{"formula": "MoRu₂", "sg": "Cmcm", "xc": "ML-PBEsol", "incompressibility [GPa]": 318}
{"formula": "Cs₃Bi₂ScS₆", "sg": "P3̄m1", "xc": "ML-r²SCAN+rVV10", "incompressibility [GPa]": 44.4}